A fitted model's guesses for known or invented materials:

compound; symmetry; functional; estimated band gap with spin-orbit coupling [eV]
NiPdAuIn; Pmmm, no. 47; ML-DFT (r2SCAN); 0.0
Li₂₄H₁₄Br₁₂N₄O₈Tl₂; P1̄, no. 2; ML-hybrid DFT (HSE06); 3.9
Te₆PCo; Pm3̄, no. 200; ML-DFT (r2SCAN); 0.0
Na₂CdSiTe₂Se₂; Fmm2, no. 42; ML-r2SCANh; 1.9